To the reader: each result here is what a machine-learned model estimates the named functional would give, not a calculation or measurement. Some random noise has been added.

Turning to the Fe_Ga-Te_P associate in 3C-gallium phosphide, the estimated hybrid DFT (HSE06) E_bind (neutral defects, energy cost of separating the pair) amounts to about 0.8 eV.
Based on estimated hybrid DFT (HSE06), the binding energy (positive if they attract) (between neutral defects) for a tantalum dopant on a zinc site next to a nitrogen dopant on a selenium site (Ta_Zn–N_Se) in zincblende zinc(II) selenide (F-43m) is estimated at 3.74 eV.
The estimated hybrid DFT (HSE06) data give the complex binding energy for neutral pair from neutral constituents (isolated defects minus complex) for a Cl interstitial defect neighboring a Ni interstitial defect in 2H-WS2 as 0.43 eV.
Result for a pair made of a palladium-for-nitrogen substitution and an oxygen vacancy in sinoite (disilicon dinitride oxide), estimated hybrid DFT (HSE06) level, binding energy Eb (neutral defects, positive means attraction): 2.18 eV.
For the binding energy of the complex (> 0 is attractive) for neutral defects for a pair made of interstitial Hf and N replacing O (Hf$_{i}$–N$_{O}$) in tetragonal stannous oxide, the estimated hybrid DFT (HSE06) value is 1.0 eV.
For the nearest-neighbour configuration of Mn occupying one Mo site and substitutional Si on the Se site in MoSe₂ monolayer, we find the estimated hybrid DFT (HSE06) binding energy (separated minus paired, all defects neutral) to be 1.3 eV.
Here the pair binding energy for neutral pair from neutral constituents (energy cost of separating the pair) for the Naᵢ–Ptᵢ complex in rhombohedral perovskite LaAlO₃ is given by estimated hybrid DFT (HSE06) as 1.0 eV.
The estimated hybrid DFT (HSE06) prediction for the E_b for neutral pair from neutral constituents (isolated defects minus complex) of As on O's site next to Zr on Zn's site in InGaZnO4 (P2/m, an ordered alloy) is about 0.68 eV.
Density functional theory with estimated hybrid DFT (HSE06) puts the binding energy (positive if they attract) (between neutral defects) for the Ru–Mn complex (Ruᵢ–Mn_Ca) in fluorite CaF₂ at about 3.6 eV.
Modelling a vacancy–H defect pair (V(O)–H(i)) in α-quartz GeO2 with estimated hybrid DFT (HSE06), one finds that the binding energy for neutral pair from neutral constituents (isolated defects minus complex) is 2.30 eV.
Going by estimated hybrid DFT (HSE06), the pair dissociation energy (energy needed to split the neutral pair into isolated neutral defects) for C at a site normally held by W paired with Sb on the Se sublattice at nearest-neighbour distance in WSe₂ monolayer should be 1.71 eV.
For WS₂ monolayer containing a single Hf adatom and a single Ge atom replacing W as nearest neighbours, the pair binding energy (energy of the isolated neutral defects minus that of the neutral pair) expected from estimated hybrid DFT (HSE06) is 3.26 eV.
The estimated hybrid DFT (HSE06) functional places the complex binding energy (positive means attraction) for neutral pair from neutral constituents for a pair made of a sulfur vacancy defect and calcium substituting for tungsten in 2H-tungsten disulfide (P6$_3$/mmc) at about 1.2 eV.
Note that the estimated hybrid DFT (HSE06) complex binding energy (neutral pair from neutral constituents, positive if bound) for a complex of a Sn-for-Cd substitution and a vanadium-for-Cd substitution in zinc-blende cadmium(II) telluride is 0.8 eV.
The estimated hybrid DFT (HSE06) value of the binding energy (positive if they attract) (between neutral defects) for a defect pair of As-site Bi and As-site N in zinc blende AlAs is 0.6 eV.
In the estimated hybrid DFT (HSE06) description of a complex of Ti at an interstitial site and Si replacing Se in cubic ZnSe, the complex binding energy (positive = bound) for neutral pair from neutral constituents is about 4.20 eV.
